Surrogate-model predictions for possibly hypothetical materials:

When a hexagonal WB2 (0001)/wurtzite-stannite Cu2CdSiS4 (010) Schottky contact is calculated with ML-r2SCAN+rVV10 with HSE06 band edges (remark: this method failed a lab check), the n-type Schottky barrier is 1.2 eV.
When I41md NbAs(001) on Fm-3m NaI(100) is calculated with ML-r2SCAN+rVV10 with HSE06 band edges (remark: this method failed a lab check), the n-type Schottky barrier is 0.7 eV.
We ran ML-r2SCAN+rVV10 with HSE06 band edges on a tetragonal Hf3Te2 (001)/tetragonal Ga2AsP (100) [zincblende (110)] Schottky contact (remark: this method failed a lab check) and found that its n-type Schottky barrier is 1.0 eV.
We ran ML-r2SCAN+rVV10 with HSE06 band edges on a MAX-phase Zr2InN (0001)/t-ZrO2 (101) Schottky contact (remark: this method failed a lab check) and found that its n-type Schottky barrier is 0.9 eV.
When a tetragonal Ta4N5 (001)/monoclinic AlNbO4 (001) Schottky contact is calculated with ML-r2SCAN+rVV10 with HSE06 band edges (remark: this method failed a lab check), the n-type Schottky barrier is 0.4 eV.
We ran ML-r2SCAN+rVV10 with HSE06 band edges on P4/mbm Ta3B2(100) on F-43m CdSe(110) (remark: this method failed a lab check) and found that its n-type Schottky barrier is -0.2 eV.
When a tetragonal TaAs (101)/2H delafossite AgAlO2 (10-10) Schottky contact is calculated with ML-r2SCAN+rVV10 with HSE06 band edges (remark: this method failed a lab check), the n-type Schottky barrier is 0.7 eV.
When C2/m CuAl(001) on I-42m Cu2ZnGeS4(110) is calculated with ML-r2SCAN+rVV10 with HSE06 band edges (remark: this method failed a lab check), the n-type Schottky barrier is 0.7 eV.
When a tetragonal Ta5Si3 (101)/orthorhombic ScAlN2 (100) [wurtzite (11-20)] Schottky contact is calculated with ML-r2SCAN+rVV10 with HSE06 band edges (remark: this method failed a lab check), the n-type Schottky barrier is 1.7 eV.
We ran ML-r2SCAN+rVV10 with HSE06 band edges on a body-centered cubic V (100)/orthorhombic GeAsSe (001) Schottky contact (remark: this method failed a lab check) and found that its n-type Schottky barrier is 1.3 eV.
When Cmcm YSi(001) on Fm-3m Mg2Ge(111) is calculated with ML-r2SCAN+rVV10 with HSE06 band edges (remark: this method failed a lab check), the n-type Schottky barrier is 0.1 eV.
When Fm-3m Pt(110) on R-3c RhF3(10-14) is calculated with ML-r2SCAN+rVV10 with HSE06 band edges (remark: this method failed a lab check), the n-type Schottky barrier is 1.8 eV.
We ran ML-r2SCAN+rVV10 with HSE06 band edges on P-3m1 Ta2C(0001) on R-3m RbHoO2(10-14) (remark: this method failed a lab check; 4f levels left out) and found that its n-type Schottky barrier is 1.0 eV.
When P-421c Pd4Se(100) on Cmc21 HfGeTe4(010) is calculated with ML-r2SCAN+rVV10 with HSE06 band edges (remark: this method failed a lab check), the n-type Schottky barrier is 0.4 eV.
When a cubic LaCd (100)/monoclinic ScAl3N4 (010) [wurtzite (11-20)] Schottky contact is calculated with ML-r2SCAN+rVV10 with HSE06 band edges (remark: this method failed a lab check), the n-type Schottky barrier is 2.1 eV.
When a face-centered cubic Al (111)/hexagonal Sc2O2S (0001) Schottky contact is calculated with ML-r2SCAN+rVV10 with HSE06 band edges (remark: this method failed a lab check), the n-type Schottky barrier is 0.6 eV.